Values estimated by a neural network (not simulated directly)

Calculations on MnV2F12 (R-3) with ML-r²SCAN+U and HSE06 yield a static dielectric constant ε0 of 6.5. With ML-DFT (r2SCAN), we obtain for Ba as a dilute alloying solute in Nb a solution energy relative to the elemental solute of 4.0 eV. With ML-DFT (r2SCAN), we obtain for CaLaY14 (Amm2) a plasma frequency of 1.5 eV. Calculations on ZrTcO4 (I-4m2) (at 300 K) with ML-DFT (r2SCAN) yield an isotopically pure lattice thermal conductivity of 14 W/m-K. With ML-r²SCAN with HSE06 band edges, we obtain for a Li-on-F substitution in fluorite-type RaF2 (remark: further charges may be stable) a (-1/0) defect level above the top of the valence band of 7.7 eV. With ML-DFT (r2SCAN), we obtain for amorphous Si-La-O (cation ratio Si:La = 78:22) (remark: a learned potential made the glass) a formation energy per atom (ΔEf) of -3.1 eV atom⁻¹. Calculations on amorphous In-Si-Sn-O (cation ratio In:Si:Sn = 88:7:5) with ML-r²SCAN+rVV10 (remark: a learned potential made the glass) yield a dens. of 6.6 g/cc. Calculations on the Hg0.375Cd0.5Mg0.125S0.1875Se0.25Te0.5625–Mg0.1875Cd0.8125Te heterointerface, (110) orientation, at the in-plane lattice constant of ZnTe with ML-HSE06 + spin-orbit coupling (remark: this method failed a lab check) yield a conduction band offset Ec(second layer) − Ec(first layer) of 0.9 eV. With ML-hybrid DFT (HSE06), we obtain for Hf2TiGeO8 (I-42m) an optical dielectric constant of 4.6. With ML-hybrid DFT (HSE06), we obtain for a Nd-on-Zn substitution in Zn3InGaO6 (R3m) (remark: further charges may be stable; 4f levels left out) a (0/+1) defect level above the top of the valence band of 2.8 eV. With ML-HSE06 + spin-orbit coupling, we obtain for the Ge0.3125Si0.6875–Ge0.9375Si0.0625 heterointerface, (110) orientation, at the in-plane lattice constant of GaAs (remark: this method failed a lab check) a conduction band offset Ec(second layer) − Ec(first layer) of 0.3 eV. With ML-DFT (r2SCAN), we obtain for a (100)-oriented BrMgSn3 surface (I4mm) a vacuum work function of 4.1 eV.